Calculated results with some random noise added

According to approximate DFT-HSE06, Au_Si–C_Si in diamond cubic silicon has a pair binding energy for Au_Si[−1] + C_Si[0] ⇌ (Au_Si-C_Si)[−1] (isolated defects minus complex) of 0.54 eV.

At the approximate DFT-HSE06 level, Hf_Zr–Si_Zr in monoclinic zirconium dioxide shows a pair binding energy for Hf_Zr[0] + Si_Zr[+1] ⇌ (Hf_Zr-Si_Zr)[+1] (isolated defects minus complex) of 0.07 eV.

According to approximate DFT-HSE06, Si_Hf–V_O in m-hafnia (remark: some electrons of Si_Hf(-2) may be the host's own) has a pair binding energy for Si_Hf[−2] + V_O[0] ⇌ (Si_Hf-V_O)[−2] (isolated defects minus complex) of 0.86 eV.

At the approximate DFT-HSE06 level, Ge_Al–Ti_Al in alpha-aluminum oxide (R-3c, no. 167) shows a pair binding energy for Ge_Al[−1] + Ti_Al[0] ⇌ (Ge_Al-Ti_Al)[−1] (isolated defects minus complex) of -0.04 eV.